- Ce3AlHgI2 (space group C2/m): ML-r2SCAN+rVV10 enthalpy of formation -0.9 eV per atom
- a-Te-Al (23 at.% Al, balance Te): ML-r2SCAN+rVV10 (remark: a learned potential made the glass) E 22 GPa